Approximate values from a learned model for possibly hypothetical materials:

Cd4S3Se in R3m was studied in ML-r²SCAN and r²SCAN+rVV10, where its electronic polarizability αe equals 31 Å³ per formula unit.

Zn₂O₅Se in C2/m, no. 12 was studied in ML-r2SCAN, where its electronic polarizability αe equals 11 Å³ per formula unit.

Bi₂ZnSrBa in C2, no. 5 was studied in ML-r²SCAN and r²SCAN+rVV10, where its electronic polarizability αe equals 35 Å³ per formula unit.

Within ML-HSE06, Li₃K₃B₂Se₆ in P1̄, no. 2 is found to have an electronic polarizability αe of 36 Å³ per formula unit.

CaNb₂O₁₁P₂ in C2/c, no. 15 was studied in ML-HSE06, where its electronic polarizability αe equals 23 Å³ per formula unit.

Gd2Mo3O12 in I212121 was studied in ML-HSE06, where its electronic polarizability αe equals 30 Å³ per formula unit.

Within ML-HSE06, GaAgH₄ in Pnma, no. 62 is found to have an electronic polarizability αe of 8 Å³ per formula unit.

Sc₂Gd₂BaO₇ in P4₂/mnm, no. 136 was studied in ML-HSE06, where its electronic polarizability αe equals 20 Å³ per formula unit.

KI₃O₈ in P4̄, no. 81 was studied in ML-r2SCAN, where its electronic polarizability αe equals 23 Å³ per formula unit.

Within ML-HSE06, Bi₆TiO₁₆Nb₂ in C2, no. 5 is found to have an electronic polarizability αe of 56 Å³ per formula unit.

Within ML-HSE06, P₂SeS₂ in P2₁/c, no. 14 is found to have an electronic polarizability αe of 18 Å³ per formula unit.

TiLuSbO₆ in Pa3̄, no. 205 was studied in ML-r2SCAN, where its electronic polarizability αe equals 14 Å³ per formula unit.

Be₂KP₃S₁₀ in C2/c, no. 15 was studied in ML-r2SCAN, where its electronic polarizability αe equals 47 Å³ per formula unit.

ScLaSi₂S₆ in C2/c, no. 15 was studied in ML-r2SCAN, where its electronic polarizability αe equals 33 Å³ per formula unit.

Within ML-r²SCAN+rVV10 and HSE06, Ga₄MnCdSe₈ in P4̄, no. 81 is found to have an electronic polarizability αe of 51 Å³ per formula unit.

Within ML-r²SCAN and HSE06, GaRuSbO6 in P42nm is found to have an electronic polarizability αe of 13 Å³ per formula unit.

NbCo₃O₈ in Cc, no. 9 was studied in ML-HSE06, where its electronic polarizability αe equals 20 Å³ per formula unit.

Within ML-r2SCAN, Cu₈Ga₄Ba₃Ge₃As₂Se₁₆ in P1̄, no. 2 is found to have an electronic polarizability αe of 85 Å³ per formula unit.

La₃Ge₅ON₉ in I23, no. 197 was studied in ML-r2SCAN, where its electronic polarizability αe equals 39 Å³ per formula unit.

Bi₃LaS₈ in Cm, no. 8 was studied in ML-r²SCAN and r²SCAN+rVV10, where its electronic polarizability αe equals 55 Å³ per formula unit.

RbTeSiN in Pnma, no. 62 was studied in ML-HSE06, where its electronic polarizability αe equals 13 Å³ per formula unit.

Within ML-HSE06, CoMgTeO₆ in P3̄1c, no. 163 is found to have an electronic polarizability αe of 13 Å³ per formula unit.

Zn₂HgF₆ in P4₂/mnm, no. 136 was studied in ML-HSE06, where its electronic polarizability αe equals 9 Å³ per formula unit.

NpAgCsS₃ in Cmcm, no. 63 was studied in ML-HSE06, where its electronic polarizability αe equals 23 Å³ per formula unit.